Compound & Space group & Case & Theory & Remark & Formation energy with Fermi level in mid gap [eV] \\
\hline
Sr2ZnO3 & Pnma & N on O's site, in the growth that favours it most & ML-r2SCAN with HSE06 band edges & further charges may be stable & 2.25 \\